Rough figures, taken from calculations and perturbed at random

Task: estimate the approximate DFT-HSE06 result for the complex formed by a Zn-on-Al substitution and a Ti-on-Al substitution (ZnAl–TiAl) in corundum (Al2O3).
Answer: binding energy E_b (Ti(Al)^+ + Zn(Al)^+ -> (Ti(Al)–Zn(Al))^2+, positive = bound) -0.65 eV

Q: What does approximate DFT-HSE06 give for the complex formed by a Ga vacancy and a Zn-on-Ga substitution (VGa–ZnGa) in hexagonal GaN (remark: Zn_Ga–v_Ga(0) can rearrange into a lower defect; the host may rearrange around Zn_Ga–v_Ga(0); Zn_Ga–v_Ga can rearrange into a lower defect)?
A: The binding energy E_b (Zn(Ga)^- + V(Ga)^+ -> (Zn(Ga)–V(Ga))^0, positive = bound) is 0.34 eV.